Machine-learning estimates, not calculations

Nb5N6(0001)/PtIn2(111) interface
functional: surrogate r2SCAN+rVV10
work of separation: 1.97 J/m²

Fddd TiSi2(001) on Pm-3m FeRh(111)
functional: surrogate r2SCAN+rVV10
work of separation: 3.59 J/m²

Pnma Sr2Si(100) on C2/c Al2Ge2O7(11-1)
functional: surrogate r2SCAN+rVV10
work of separation: 1.53 J/m²

SiC(111)B (F-43m)/CaCrO4(110) interface
functional: surrogate r2SCAN+rVV10
work of separation: 1.53 J/m²

Ba2ZnSb2(010)/t-ZrO2(001) interface
functional: surrogate r2SCAN+rVV10
work of separation: 0.75 J/m²

Pm-3m NdB6(111) on R-3m MoB2(10-14)
functional: surrogate r2SCAN+rVV10
work of separation: 2.3 J/m²

Mo3Ge(100)/TaMoN(001) interface
functional: surrogate r2SCAN+rVV10
work of separation: 2.35 J/m²

ThGe(100)/CaPtO3(011) interface
functional: surrogate r2SCAN+rVV10
remark: this method failed a lab check: work of separation
work of separation: 2.81 J/m²

Im-3m V(100) on Fm-3m NaF(100)
functional: surrogate r2SCAN+rVV10
remark: this method failed a lab check: work of separation
work of separation: 0.36 J/m²

Nb3S4(10-10)/LaZn5(10-10) interface
functional: surrogate r2SCAN+rVV10
work of separation: 1.63 J/m²

P4132 Mo3Al2C(100) on R-3m PdCoO2(01-15)
functional: surrogate r2SCAN+rVV10
work of separation: 4.03 J/m²

NbP(001)/Cr3C(001) interface
functional: surrogate r2SCAN+rVV10
work of separation: 4.9 J/m²